- amorphous Fe–Al–Ni (77 at.% Fe, 16 at.% Al and 7 at.% Ni): ML-r²SCAN (remark: a learned potential made the glass) density 6.98 g/cm³
- ZrH on a 4H-SiC (0001) substrate: ML-r²SCAN with HSE06 band edges (remark: this method failed a lab check) electron barrier 0.94 eV
- B₃Sb (P6₃/mmc), (112̄0) slab: ML-r²SCAN+rVV10 work function 4.65 eV
- La0.5Y0.5ScO3/La0.5Bi0.5AlO3 on LaSc0.5In0.5O3(001): an ML model of a dielectric-dependent hybrid + spin-orbit coupling (remark: this method failed a lab check) electron barrier from the first layer into the second -1.79 eV
- C₁₈Se₂F₁₀ (P1̄), (302) slab: ML-r²SCAN+D4 surface energy 0.12 J/m2
- Si0.28125Ge0.71875/Si0.78125Ge0.21875 on Ge(001): ML-HSE06 + spin-orbit coupling (remark: this method failed a lab check) hole barrier from the first layer into the second 0.25 eV
- FeMnNaO₅ (Imm2), (112) slab, from the bulk band edges: ML-HSE06 ionization energy 7.41 eV
- Sb₃C₁₂SeO₂F₁₀ (Fdd2): ML-HSE06 predicted band gap 1.02 eV
- VN (100)/GaTe monolayer: ML-r²SCAN+rVV10 unrelaxed work of separation 0.40 J/m²
- Ca₃Te₄ bilayer: ML-r²SCAN+rVV10 (remark: this method failed a lab check) work of separation 0.314 J/m²
- Zr (P6₃/mmc), dilute Pd_Zr: ML-r²SCAN+rVV10 heat of solution from its element 0.10 eV
- Mo₃P₄O₁₄ (P1̄): ML-r²SCAN mean electron mass 5.1 m_e
- Sn₂PbGeTe₄ (Cm), Tl_Pb, in the growth regime where the defect forms most readily: ML-r²SCAN+rVV10 with HSE06 band edges (remark: further charges may be stable) formation energy with Fermi level in mid gap -0.33 eV
- LiBC₇ (Pnma), B diffusion via vacancies, ion charge: 2, path: the easiest: ML-r²SCAN on a learned potential's paths migration barrier 2.10 eV
- ordered Sr₀.₅Ca₀.₅SnO₃ (Pmn2₁), (110) slab, from the bulk band edges: ML-r²SCAN ionization energy 6.25 eV
- PbHSe (P2₁/c): ML-r²SCAN+rVV10 (remark: without LO-TO splitting) top optical phonon 2210 cm-1
- BiSF (P4/nmm): ML-r²SCAN predicted band gap 1.74 eV
- Cd (0001)/α-In₂Se₃ monolayer (tetrahedral In down): ML-r²SCAN+rVV10 with HSE06 band edges (remark: this method failed a lab check) electron barrier 0.08 eV
- NdB₃O₆ (P2₁/c), temperature: 300: ML-r²SCAN mean lattice thermal conductivity with one isotope of each element at 300 K by the Boltzmann equation in r2SCAN 6.5 W/(m K)
- In₀.₈₇₅Al₀.₁₂₅P/Zn₀.₃₁₂₅Mg₀.₆₈₇₅Te heterojunction, (110) orientation, at the in-plane lattice constant of InAs: ML-HSE06 + spin-orbit coupling (remark: this method failed a lab check) hole barrier from the first layer into the second 0.12 eV
- Rb2MnSe2 (Immm): ML-HSE06 electronic permittivity 3.90
- ZnMgNi14 (P4/mmm): ML-r²SCAN energy of formation -0.02 eV/atom
- AgNi₂Mg₆ (Immm): ML-GGA-PBEsol bulk modulus 60 GPa
- V₂TiO₃ (P3̄m1), (011̄2) slab: ML-r²SCAN work function 2.64 eV